ML-DFT-r2SCAN gives Mo2B on AlGaN2(10-10) an interface energy of 2.38 J m-2.
ML-DFT-r2SCAN predicts that AlN(0001) covered by LaGe has an interface energy of 1.69 J m-2.
ML-DFT-r2SCAN gives CdS(0001) covered by TaNi3 an interface energy of 0.92 J m-2.
ML-DFT-r2SCAN predicts that AlN(0001) covered by ZrSi has an interface energy of 2.27 J m-2.
ML-DFT-r2SCAN gives AlGaSb2(001) covered by WIr3 an interface energy of 0.82 J m-2.
ML-DFT-r2SCAN predicts that Ru on ZnS(001) has an interface energy of 1.89 J m-2.
ML-DFT-r2SCAN predicts that Ga2AsSb(001) covered by TaN has an interface energy of -0.38 J m-2.
ML-DFT-r2SCAN gives InAlAs2(001) covered by CrB an interface energy of 2.18 J m-2.
ML-DFT-r2SCAN gives SiGe(110) covered by ScRu an interface energy of -0.63 J m-2.
ML-DFT-r2SCAN predicts that diamond(111) covered by CuGa2 has an interface energy of 3.14 J m-2.
ML-DFT-r2SCAN predicts that Cd2SeTe(001) covered by ScAg has an interface energy of -1.04 J m-2.
ML-DFT-r2SCAN gives c-BN(001) covered by Zr5Pb3 an interface energy of 2.91 J m-2.
ML-DFT-r2SCAN predicts that Si(111) covered by ScAs, with interfacial H has an interface energy of 0.83 J m-2.
ML-DFT-r2SCAN predicts that ZnO(0001) covered by W has an interface energy of -0.11 J m-2.
ML-DFT-r2SCAN gives AlGaN2(0001) covered by Ni3Si an interface energy of 1.87 J m-2.
ML-DFT-r2SCAN predicts that diamond(001) covered by MgAu has an interface energy of 4.42 J m-2.
ML-DFT-r2SCAN gives ZnTe(001) covered by IrGe an interface energy of 1.11 J m-2.
ML-DFT-r2SCAN predicts that GaSb(110) covered by ZrNi2Ga has an interface energy of 0.49 J m-2.
ML-DFT-r2SCAN predicts that ZnO(0001) covered by Mo has an interface energy of -0.24 J m-2.
ML-DFT-r2SCAN gives CrB on O-terminated diamond(001) an interface energy of -1.33 J m-2.
ML-DFT-r2SCAN predicts that Si(111) covered by PtAl2, with interfacial B has an interface energy of 0.95 J m-2.
ML-DFT-r2SCAN gives Hf5Si3 on Si(001), with segregated Ba an interface energy of 0.92 J m-2.
ML-DFT-r2SCAN predicts that 6H-SiC(000-1) covered by FeGe has an interface energy of 2.25 J m-2.
ML-DFT-r2SCAN predicts that ZnO(000-1) covered by MgAu has an interface energy of -1.80 J m-2.